ML estimates for known or invented materials (not calculations)

Calculations on orthorhombic dimolybdenum carbide (111) with an orthorhombic Pd3S(001) overlayer, lattice match 2 with ML-r2SCAN+rVV10 (remark: this method failed a lab check) yield a W_sep of 4.0 J m-2.